Estimated by a model fitted to DFT

According to ML-predicted r2SCAN+rVV10, Pd(100) (Fm3̄m) on SiS₂(100) (Ibam) (remark: this method failed a lab check: work of separation) has a work of separation of 1.4 J/m².
According to ML-predicted r2SCAN+rVV10, YScO₃(001) (Pnma) on VFeSb(110) (F4̄3m) has a work of separation of 2.4 J/m².
According to ML-predicted r2SCAN+rVV10, MgB₉N(101̄1) (R3̄m) on SrWO₄(101) (I4₁/a) has a work of separation of 1.2 J/m².
At the ML-predicted r2SCAN+rVV10 level, RuO₂(110) (P4₂/mnm) on Ba₃Nb₂O₈(011̄2) (R3̄m) (remark: this method failed a lab check: work of separation) shows a work of separation of 1.3 J/m².
According to ML-predicted r2SCAN+rVV10, V₃Sb(111) (Pm3̄n) on ZrS(001) (P4/nmm) has a work of separation of 2.3 J/m².
At the ML-predicted r2SCAN+rVV10 level, CaAl₄O₇(100) (C2/c) on SrMnO₃(111) (Pm3̄m) shows a work of separation of 1.9 J/m².
At the ML-predicted r2SCAN+rVV10 level, Fm-3m Co2MnSn(100) on Pm-3n V3Sn(110) shows a work of separation of 5.3 J/m².
According to ML-predicted r2SCAN+rVV10, LaPb₃(100) (Pm3̄m) on HfO₂(100) (Pca2₁) (remark: this method failed a lab check: work of separation) has a work of separation of 1.2 J/m².
According to ML-predicted r2SCAN+rVV10, Fd-3m Ti2C(100) on P4/mmm TiAlN2(001) [rock salt (100)] has a work of separation of 4.9 J/m².
According to ML-predicted r2SCAN+rVV10, MgAu(111) (Pm3̄m) on Ba₂PCl(011̄2) (R3̄m) (remark: this method failed a lab check: work of separation) has a work of separation of 1 J/m².
At the ML-predicted r2SCAN+rVV10 level, VNi₃(001) (I4/mmm) on Au(110) (Fm3̄m) shows a work of separation of 3.4 J/m².
At the ML-predicted r2SCAN+rVV10 level, Ta₂GaC(0001) (P6₃/mmc) on P(010) (Cmce) (remark: this method failed a lab check: work of separation) shows a work of separation of 2.9 J/m².
At the ML-predicted r2SCAN+rVV10 level, Nb₃Au(110) (Pm3̄n) on TiSb₂(101) (I4/mcm) shows a work of separation of 3.1 J/m².
At the ML-predicted r2SCAN+rVV10 level, PtAl(111) (P2₁3) on BN(0001) (P6₃/mmc) (remark: this method failed a lab check: work of separation) shows a work of separation of 0.6 J/m².
According to ML-predicted r2SCAN+rVV10, P63mc CdS(10-10) on R-3m CuInO2(01-12) has a work of separation of 0.7 J/m².
According to ML-predicted r2SCAN+rVV10, Tm₂O₂S(0001) (P3̄m1) on B(101̄1) (R3̄m) has a work of separation of 2.6 J/m².